Crystal; Space group; Case; Method; Result
Pt2Ga3 on Si(110); -; -; ML-r²SCAN; interfacial energy per unit area (γ_int) 0.5 J/m2
Re2MgN4; P6_3/mmc, hexagonal; (0001) surface; ML-r²SCAN; ionization energy 2.8 eV